Surrogate-model predictions

formula	method	remark	result
tantalum dioxide (100) deposited on ScAl3N4(010) [wurtzite (11-20)]	ML-r²SCAN+rVV10	this method failed a lab check: work of separation	work of interfacial separation 1.84 J m-2
tantalum monoboride (111) deposited on RbLaSe2(11-20)	ML-r²SCAN+rVV10	this method failed a lab check: work of separation	work of interfacial separation 1.14 J m-2
strontium dialuminate (100) deposited on SrZn2P2(0001)	ML-r²SCAN+rVV10	-	work of interfacial separation 0.64 J m-2
P6/mmm HfB2(10-11) on Fm-3m CaTe(100)	ML-r²SCAN+rVV10	this method failed a lab check: work of separation	work of interfacial separation 1.4 J m-2
PdCoO2(01-15) deposited on palladium monotelluride (10-10)	ML-r²SCAN+rVV10	-	work of interfacial separation 1.66 J m-2
MgAu(100) deposited on nickel monoaluminide (110)	ML-r²SCAN+rVV10	-	work of interfacial separation 2.45 J m-2
lithium(111) deposited on cobalt disilicide (111)	ML-r²SCAN+rVV10	-	work of interfacial separation 2.39 J m-2
antimony(0001) on lead fluoride (110) (fluorite structure)	ML-r²SCAN+rVV10	this method failed a lab check: a work of adhesion's change between two substrates	work of separation (WoS) 0.23 J m-2
thallium bismuth telluride (10-14) deposited on zirconium silicate (110)	ML-r²SCAN+rVV10	-	work of interfacial separation 0.37 J m-2
holmium monotelluride (100) deposited on copper gallium oxide (01-12)	ML-r²SCAN+rVV10	this method failed a lab check: work of separation	work of interfacial separation 1.22 J m-2
Ir(111) on MoN-ended MoN(11−20) (δ-MoN structure)	ML-r²SCAN+rVV10	this method has passed no lab check, and failed one on pairs that react	work of separation (WoS) 4.18 J m-2
TiW(110) [bcc (110)] deposited on PtCoO2(0001)	ML-r²SCAN+rVV10	-	work of interfacial separation 7.35 J m-2
palladium(111) deposited on RbLuS2(0001)	ML-r²SCAN+rVV10	this method failed a lab check: work of separation	work of interfacial separation 0.47 J m-2
terbium(10-10) deposited on titanium aluminide (101)	ML-r²SCAN+rVV10	-	work of interfacial separation 2.67 J m-2
lanthanum(001) on YLF(112) (scheelite structure)	ML-r²SCAN+rVV10	this method failed a lab check: a work of adhesion's change between two substrates	work of separation (WoS) 0.62 J m-2
P6/mmm ScB2(10-11) on C2/c Y2SiO5(10-1)	ML-r²SCAN+rVV10	this method failed a lab check: work of separation	work of interfacial separation 1.62 J m-2
Pbam Ru5Si3(110) on Pm-3m ZrRh3(110)	ML-r²SCAN+rVV10	-	work of interfacial separation 5.05 J m-2
PtSn2(110) deposited on LuRh2(111)	ML-r²SCAN+rVV10	-	work of interfacial separation 2.67 J m-2
ruthenium(0001) on V-terminated trivanadium silicide (001) (A15 structure)	ML-r²SCAN+rVV10	this method has passed no lab check, and failed one on pairs that react	work of separation (WoS) 5.11 J m-2
dititanium nitride (110) deposited on tantalum nitride (10-10) (P-62m)	ML-r²SCAN+rVV10	-	work of interfacial separation 5.63 J m-2
Fm-3m CeO2(110) on Pnma YScO3(100)	ML-r²SCAN+rVV10	-	work of interfacial separation 1.56 J m-2
lanthanum monosulfide (100) deposited on indium disilicate (010)	ML-r²SCAN+rVV10	this method failed a lab check: work of separation	work of interfacial separation 2.44 J m-2
cerium(001) on Y-terminated yttrium diboride (0001) (aluminium diboride structure)	ML-r²SCAN+rVV10	this method has passed no lab check, and failed one on pairs that react	work of separation (WoS) 1.76 J m-2
Zr3Al3C5(0001) deposited on lithium(111)	ML-r²SCAN+rVV10	-	work of interfacial separation 1.51 J m-2